amorphous Pb62S28La10 oxide by ML-r2SCAN+rVV10 (remark: a learned potential made the glass) → mass density 6.77 g/cc
a-In<sub>18.2</sub>Si<sub>10.6</sub>Ga<sub>9.1</sub>O<sub>62.1</sub> by ML-r2SCAN+rVV10 (remark: a learned potential made the glass) → mass density 5.19 g/cc
amorphous Hf84Ta13Mg3 oxide by ML-r2SCAN+rVV10 (remark: a learned potential made the glass) → mass density 9.24 g/cc
a-Sn<sub>18</sub>Zn<sub>18</sub>Mg<sub>4.9</sub>O<sub>59</sub> by ML-r2SCAN+rVV10 (remark: a learned potential made the glass) → mass density 5.96 g/cc
a-P<sub>28</sub>Sr<sub>13.2</sub>O<sub>10</sub>N<sub>48.8</sub> by ML-r2SCAN+rVV10 (remark: a learned potential made the glass) → mass density 3.59 g/cc
amorphous Ni60Pd20Mo12P8 by ML-r²SCAN (remark: a learned potential made the glass) → mass density 9.59 g/cc
a-Zn<sub>45.1</sub>Al<sub>3.9</sub>O<sub>51</sub> by ML-r2SCAN+rVV10 (remark: a learned potential made the glass) → mass density 5.27 g/cc
cobalt-germanium-silicon-boron amorphous alloy (62 at.% Co, 18 at.% Ge, 9 at.% Si and 11 at.% B) by ML-r²SCAN (remark: a learned potential made the glass) → mass density 8.01 g/cc
a-Lu<sub>35.1</sub>W<sub>3.1</sub>O<sub>61.8</sub> by ML-r2SCAN+rVV10 (remark: a learned potential made the glass) → mass density 9.03 g/cc
amorphous Mg61Sr39 oxide by ML-r2SCAN+rVV10 (remark: a learned potential made the glass) → mass density 3.68 g/cc
a-Si<sub>39.1</sub>Ca<sub>3.9</sub>O<sub>6.8</sub>N<sub>50.2</sub> by ML-r2SCAN+rVV10 (remark: a learned potential made the glass) → mass density 2.97 g/cc
a-Si<sub>23.5</sub>P<sub>13.8</sub>O<sub>25.1</sub>N<sub>37.6</sub> by ML-r2SCAN+rVV10 (remark: a learned potential made the glass) → mass density 2.89 g/cc
amorphous Fe51Co33P16 by ML-r²SCAN (remark: a learned potential made the glass) → mass density 7.62 g/cc
amorphous Se55Zn29Hf16 oxide by ML-r2SCAN+rVV10 (remark: a learned potential made the glass) → mass density 5.20 g/cc
a-Si<sub>30.1</sub>B<sub>4.5</sub>O<sub>62.1</sub>N<sub>3.3</sub> by ML-r2SCAN+rVV10 (remark: a learned potential made the glass) → mass density 2.20 g/cc
amorphous germanium-antimony-tellurium-selenium (30 at.% Ge, 32 at.% Sb, 30 at.% Te and 8 at.% Se) by ML-r2SCAN+rVV10 (remark: a learned potential made the glass) → mass density 5.65 g/cc
amorphous Zr16Sb4Se47Te33 by ML-r2SCAN+rVV10 (remark: a learned potential made the glass) → mass density 5.15 g/cc
a-Y<sub>30.7</sub>Ti<sub>5.4</sub>B<sub>2.7</sub>O<sub>61.1</sub> by ML-r2SCAN+rVV10 (remark: a learned potential made the glass) → mass density 4.90 g/cc
amorphous In66Ca19Ni15 oxide by ML-r2SCAN+rVV10 (remark: a learned potential made the glass) → mass density 6.03 g/cc
cobalt-iron-boron amorphous alloy (69 at.% Co, 18 at.% Fe and 13 at.% B) by ML-r²SCAN (remark: a learned potential made the glass) → mass density 8.33 g/cc
a-La<sub>15.6</sub>Si<sub>10.2</sub>Al<sub>6.5</sub>B<sub>5.7</sub>O<sub>62</sub> by ML-r2SCAN+rVV10 (remark: a learned potential made the glass) → mass density 4.42 g/cc
amorphous Ti89Ni11 oxide by ML-r2SCAN+rVV10 (remark: a learned potential made the glass) → mass density 4.05 g/cc
a-Sn<sub>20.1</sub>Ga<sub>9.4</sub>W<sub>4</sub>O<sub>66.4</sub> by ML-r2SCAN+rVV10 (remark: a learned potential made the glass) → mass density 6.33 g/cc
iron-lanthanum-phosphorus amorphous alloy (81 at.% Fe, 14 at.% La and 5 at.% P) by ML-r²SCAN (remark: a learned potential made the glass) → mass density 7.04 g/cc
amorphous Al50Si50 oxynitride with 20% N by ML-r2SCAN+rVV10 (remark: a learned potential made the glass) → mass density 2.82 g/cc
a-In<sub>13.8</sub>Hf<sub>12.2</sub>Zn<sub>9.1</sub>Ga<sub>4.3</sub>O<sub>60.6</sub> by ML-r2SCAN+rVV10 (remark: a learned potential made the glass) → mass density 7.35 g/cc
a-Si<sub>18.5</sub>Al<sub>10.5</sub>Zr<sub>6.9</sub>B<sub>4.4</sub>O<sub>32.8</sub>N<sub>26.9</sub> by ML-r2SCAN+rVV10 (remark: a learned potential made the glass) → mass density 3.32 g/cc
amorphous Fe64Sr24Zr10Hf2 by ML-r²SCAN (remark: a learned potential made the glass) → mass density 5.46 g/cc
amorphous germanium-arsenic-selenium (43 at.% Ge, 35 at.% As and 22 at.% Se) by ML-r2SCAN+rVV10 (remark: a learned potential made the glass) → mass density 4.92 g/cc
amorphous Zn81Ga19 oxide by ML-r2SCAN+rVV10 (remark: a learned potential made the glass) → mass density 5.41 g/cc
a-La<sub>25.6</sub>Hf<sub>9.4</sub>Si<sub>2.6</sub>O<sub>62.4</sub> by ML-r2SCAN+rVV10 (remark: a learned potential made the glass) → mass density 6.79 g/cc
amorphous silicon-boron-phosphorus (88 at.% Si, 5 at.% B and 7 at.% P) by ML-r²SCAN (remark: a learned potential made the glass) → mass density 3.65 g/cc